Crystal & Space group & Functional & Weiss temperature θ_W [K] \\
\hline
tetragonal CrCa3SbO7 & No. 107 & ML-r2SCAN & -210 \\